Estimated by a model fitted to DFT

formula  symmetry  system  method  remark  result
In2O3  -  C on interstitial sites with charge +4, bixbyite  estimated r2SCAN  -  energy barrier for diffusion (excluding formation) 1.64 eV
zinc-blende GaP  -  Ca atom at an interstitial site in the +2 charge state  surrogate r2SCAN  -  migration barrier 1.46 eV
HfO2  Pca21  Mo_Hf-W_Hf pair  ML-estimated HSE06  -  energy lowering upon pairing, Mo_Hf(-2) + W_Hf(-3) → Mo_Hf–W_Hf(-5) -0.09 eV
alpha-GaN  -  complex of a magnesium atom occupying a gallium site and a vacant nitrogen site  ML-predicted HSE06  shallow levels aren't counted  energy of the +2/0 transition below the conduction band bottom 2.43 eV
silicon  -  interstitially diffusing Ru carrying total charge +1  ML-estimated r2SCAN  -  migration energy 0.86 eV
fluorite CaF2  -  diffusing S interstitials with charge +2  ML-HSE06  -  kinetic barrier to long-range diffusion 1.53 eV
HfZrO4  Pc  vacant Hf site as a nearest neighbour of the Al_Hf substitutional defect, an ordered alloy  surrogate HSE06  shallow levels aren't counted  energy of the -3/-5 transition below the conduction band bottom 3.38 eV
WSe2  -  Ge_int with charge 0, bulk 2H  ML-estimated HSE06  -  migration energy 1 eV
rhombohedral LiTaO3  -  Ar interstitial with charge 0  estimated r2SCAN  -  rate-limiting migration barrier 0.87 eV
β-Ga2O3  C2/m  Ca_Ga-Te_O pair  ML-predicted HSE06  shallow levels aren't counted  E_C − ε(+1/-1) 1.99 eV
zinc-blende CdTe  -  Hf atom at an interstitial site carrying total charge +1  ML-HSE06  -  migration energy 1.22 eV
quartz-type GeO2  -  nearest-neighbour pair of Ta substituting for Ge and Li at a site normally held by Ge  surrogate HSE06  shallow levels aren't counted  transition level for +1/0 relative to the VBM 1.07 eV
2H-WS2  -  Ga_W-Se_S pair  ML-estimated HSE06  -  fixed-charge binding energy for Ga_W(-1) + Se_S(0) → Ga_W–Se_S(-1) 0.02 eV
monoclinic ZrO2  -  N-on-O substitution and Cu at an interstitial site on neighbouring sites  surrogate HSE06  shallow levels aren't counted  location of ε(0/-2) above the valence band edge 4.9 eV
Y2O3  -  -1 state of interstitial N, bixbyite  estimated HSE06  -  migration enthalpy 1.57 eV
hexagonal La2O3  P-3m1  F substituting for O paired with a Ni atom at an interstitial site  ML-estimated HSE06  shallow levels aren't counted  +2/+1 ionization level above the VBM 2.7 eV
alpha-quartz SiO2  P3221  Cr atom at an interstitial site next to interstitial Si  ML-predicted HSE06  -  energy released by the reaction Cr_i(+2) + Si_i(+2) → Cr_i–Si_i(+4) -2.72 eV
3C-SiC  -  ruthenium at a carbon site beside aluminum replacing a silicon atom  estimated HSE06  -  binding energy (attraction positive) for Al_Si(-1) + Ru_C(+1) → Al_Si–Ru_C(0) 1.07 eV
hafnon, HfSiO4  -  W on Si's site next to interstitial Be  ML-predicted HSE06  shallow levels aren't counted  thermodynamic +2/+1 level above the valence band 4.46 eV
diamond-cubic Ge  Fd-3m  Te_Ge-Zn_Ge complex  ML-HSE06  -  Fermi-level-dependent binding energy at mid-gap 1.45 eV
zinc-blende BAs  -  Zn at a B site beside Re on the B site  surrogate HSE06  -  binding energy for Re_B(+1) + Zn_B(-1) → Re_B–Zn_B(0) 0.59 eV
zinc-blende GaSb  -  W on the Ga site next to an extra, interstitial Cu atom  ML-predicted HSE06  shallow levels aren't counted  transition level above valence band (+1/0) 0.42 eV
wurtzite ZnO  -  Re at a site normally held by Zn adjacent to a single Re atom replacing Zn  ML-estimated HSE06  -  binding energy of the neutral pair 0.12 eV
SiGe, ordered as zinc blende (the real alloy is random)  -  complex of one P atom in place of a host Ge atom and the Ni interstitial at nearest-neighbour separation  ML-HSE06  -  equilibrium binding energy at the valence band's top -0.05 eV
wurtzite AlN  -  diffusing Y interstitials in charge state +3  ML-estimated r2SCAN  -  diffusion barrier 1.68 eV
ZnTe  F-43m  substitutional Ge on the Zn site immediately neighbouring substitutional Al on the Zn site  estimated HSE06  -  binding energy (positive if they attract) (Al_Zn(+1) + Ge_Zn(+2) → Al_Zn–Ge_Zn(+3)) -0.51 eV
h-BN  P63/mmc  Cd on B's site next to I on N's site  ML-HSE06  -  energy gain upon Cd_B(-1) + I_N(0) → Cd_B–I_N(-1) 1.16 eV
anatase TiO2  -  Ag on Ti's site next to interstitial N  surrogate HSE06  -  complex binding energy for total charge -3 0.42 eV
C  Fd-3m  nearest-neighbour pair of Pt substituting for C and one Si atom in place of a host C atom  estimated HSE06  -  binding energy with pair and constituents neutral -0.32 eV
α-Al2O3  -  gallium on the aluminum site beside copper substituting for aluminum  surrogate HSE06  -  reaction energy gain for Cu_Al(+1) + Ga_Al(0) → Cu_Al–Ga_Al(+1) 0.02 eV
rock-salt MgO  -  nearest-neighbor pair of substitutional sulfur on the oxygen sublattice and lutetium at a magnesium site  surrogate HSE06  shallow levels aren't counted  charge transition level (0/-1) below the conduction band minimum 0.21 eV
zinc-blende GaAs  F-43m  complex of Na at a Ga site and an As vacancy  surrogate HSE06  -  Fermi-level-dependent binding energy at mid-gap 1.65 eV